| formula | theory | remark | work of separation with slabs frozen at the interface geometry [J/m²] |
|---|---|---|---|
| Sb$_{3}$Al electrode on Al$_{2}$O$_{3}$, with 7 O/nm² at the interface | ML-r2SCAN meta-GGA | a learned potential made the glass | 2.66 |
| CaTc electrode on ZrO$_{2}$ | ML-r2SCAN meta-GGA | a learned potential made the glass | 3.05 |